| Formula | Functional | Remark | W_sep [J m⁻²] |
|---|---|---|---|
| rhombohedral BaTiF6(10-10) on top of tetragonal MgSiAs2(100) | ML-r2SCAN+rVV10 | this method failed a lab check | 0.54 |
| cubic ThN(110) on top of hexagonal WSe2(0001) | ML-r2SCAN+rVV10 | this method failed a lab check | 1.05 |
| zircon-type TaBO4(100) on top of trigonal BaMg2Bi2(0001), fit 2 | ML-r2SCAN+rVV10 | this method failed a lab check | 0.88 |
| cubic CdS(110) on top of cubic SiGe(110) | ML-r2SCAN+rVV10 | this method failed a lab check | 1.66 |
| P63/mmc Er(10-10) on Pnma YCuS2(100) | ML-r2SCAN+rVV10 | this method failed a lab check | 1.79 |
| monoclinic BiScO3(010) on top of PbFCl-type LaSF(001) | ML-r2SCAN+rVV10 | this method failed a lab check | 1.22 |
| orthorhombic Cr3C2(001) on top of cubic CoSi(100) | ML-r2SCAN+rVV10 | this method failed a lab check | 4.27 |
| α-Al(100) on top of hexagonal TaB2(10-11), fit 2 | ML-r2SCAN+rVV10 | this method failed a lab check | 2.29 |
| orthorhombic CaTiO3(010) on top of hexagonal AlN(10-10) | ML-r2SCAN+rVV10 | this method failed a lab check | 2.35 |
| P-4m2 CdZnTe2(100) [zincblende (110)] on P-43m Cu3VS4(110) | ML-r2SCAN+rVV10 | this method failed a lab check | 0.58 |
| F-43m ZnTe(110) on P-3m1 Ge2Sb2Te5(0001) | ML-r2SCAN+rVV10 | this method failed a lab check | 0.24 |
| cubic BaZrO3(100) on top of cubic Xe(110) | ML-r2SCAN+rVV10 | this method failed a lab check | 0.21 |
| R-3m CuCrO2(11-20) on I41/a CaZnF4(001) | ML-r2SCAN+rVV10 | this method failed a lab check | 1.33 |
| rhombohedral Bi(01-12) on top of hexagonal KSnAs(10-10) | ML-r2SCAN+rVV10 | this method failed a lab check | 0.47 |
| R-3m Sr2NBr(10-14) on Pn-3m Cu2O(111) | ML-r2SCAN+rVV10 | this method failed a lab check | 1.41 |
| MAX-phase Ti2AlN(10-10) on top of trigonal La2O3(0001) | ML-r2SCAN+rVV10 | this method failed a lab check | 1.15 |
| WC-type MoP(10-10) on top of cubic CaF2(110) | ML-r2SCAN+rVV10 | this method failed a lab check | 0.36 |
| F-43m InP(111)A on R-3c Yb2O3(0001), fit 2 | ML-r2SCAN+rVV10 | this method failed a lab check | 1.31 |
| hexagonal Ru(10-10) on top of monoclinic Ga2O3(100), fit 2 | ML-r2SCAN+rVV10 | this method failed a lab check | 1.44 |
| F-43m AlSb(110) on I4/mmm OsAl2(001), fit 2 | ML-r2SCAN+rVV10 | this method failed a lab check | 1.55 |
| fcc Au(100) on top of orthorhombic PtSi(011), fit 4 | ML-r2SCAN+rVV10 | this method failed a lab check | 2.46 |
| Pm-3m TaIr3(100) on Pnma TiSi(110) | ML-r2SCAN+rVV10 | this method failed a lab check | 4.83 |
| monoclinic AlNbO4(110) on top of SiO2(001) [P4_12_12] | ML-r2SCAN+rVV10 | this method failed a lab check | 2.04 |
| orthorhombic Sb2Se3(100) on top of β-PbF2(110) | ML-r2SCAN+rVV10 | this method failed a lab check | 0.25 |
| cubic NbN(100) on top of orthorhombic BaGeO3(001) | ML-r2SCAN+rVV10 | this method failed a lab check | 0.84 |
| cubic ScPd3(110) on top of cubic Nb3Pt(110), fit 4 | ML-r2SCAN+rVV10 | this method failed a lab check | 4.83 |
| hexagonal K3As(0001) on top of cubic BaSnO3(100), fit 3 | ML-r2SCAN+rVV10 | this method failed a lab check | 1.46 |
| cubic C(100) on top of kesterite Cu2ZnSnS4(100) | ML-r2SCAN+rVV10 | this method failed a lab check | 2.58 |
| cubic SrS(100) on top of orthorhombic ScAlN2(100) [wurtzite (11-20)], fit 2 | ML-r2SCAN+rVV10 | this method failed a lab check | 0.86 |
| P63/mcm Zr5Al3C(0001) on P4/mmm FePt(001), fit 2 | ML-r2SCAN+rVV10 | this method failed a lab check | 4.62 |
| Fm-3m Pt(110) on C2/m Lu2Si2O7(110), fit 2 | ML-r2SCAN+rVV10 | this method failed a lab check | 1.28 |
| cubic CsPbBr3(110) on top of tetragonal CdSnAs2(100) | ML-r2SCAN+rVV10 | this method failed a lab check | 0.44 |